{"compound": "tetragonal Li2PrNb2O7", "space_group": "I4/mmm", "system": "(0 0 1) surface", "method": "ML-r²SCAN", "surface energy [J m⁻²]": 0.7}
{"compound": "amorphous Ge22Te23Sn15S40", "method": "ML-r2SCAN+rVV10", "remark": "a learned potential made the glass", "density ρ [g/cm^3]": 4.4}
{"compound": "cubic ytterbium ruthenate (Yb2Ru2O7)", "space_group": "Fd-3m", "method": "ML-r²SCAN", "room-temperature resistivity [uOhm cm]": 67}
{"compound": "orthorhombic K2CdF4", "space_group": "Pbam", "method": "ML-r²SCAN", "mh [m₀]": 7}
{"compound": "cubic CuSnCr4Se8", "space_group": "F-43m", "method": "ML-r²SCAN", "shear modulus G [GPa]": 24}
{"compound": "Ru3Sb/a-Al2O3, interfacial oxygen 7 nm⁻²", "method": "ML-r²SCAN", "remark": "a learned potential made the glass", "unrelaxed Wad [J m⁻²]": 1.7}
{"compound": "orthorhombic Mg5Zn4O9", "space_group": "Cccm", "method": "ML-r²SCAN", "mh [m₀]": 1.7}
{"compound": "Na3FeS3", "space_group": "P-4m2", "method": "ML-r2SCANh", "electronic part of the relative permittivity (εel)": 4.1}
{"compound": "orthorhombic Cs2Ca2Pu3Br6Cl12", "space_group": "Pmma", "method": "ML-r2SCAN+rVV10", "electron band mass [m₀]": 17}
{"compound": "a-Ti0.52Hf0.38Y0.1O1.95", "method": "ML-r2SCAN+rVV10", "remark": "a learned potential made the glass", "modulus of elasticity [GPa]": 132}
{"compound": "a-Al0.63Ba0.37O1.315", "method": "ML-r²SCAN", "remark": "a learned potential made the glass", "low-frequency dielectric constant": 11}
{"compound": "YB12 on Ge(001)", "method": "ML-r2SCAN with HSE06 band edges", "remark": "this method failed a lab check", "Schottky barrier Φn [eV]": 0.5}
{"compound": "CoSi2 (111)–1L SnS2 interface", "method": "ML-r2SCAN+rVV10", "work per unit area to rigidly separate the interface [J m⁻²]": 0.9}
{"compound": "cubic Sc4Ru7Ge6", "space_group": "Im-3m", "method": "ML-r²SCAN", "room-temperature resistivity [uOhm cm]": 98}
{"compound": "cubic CdS2", "space_group": "Pa-3", "system": "Se at the S position, in the growth environment that most promotes this defect", "method": "ML-r2SCAN with HSE06 band edges", "remark": "further charges may be stable", "defect formation energy E^f for a mid-gap Fermi level [eV]": 0.2}
{"compound": "CdAl2SnN4", "space_group": "Pc", "system": "Cr on Al's site", "method": "an ML model of the study of a defect (r2SCAN+rVV10, against HSE06's band edges)", "remark": "further charges may be stable", "E_form (mid-gap Fermi level, growth conditions favoring the defect) [eV]": 0.8}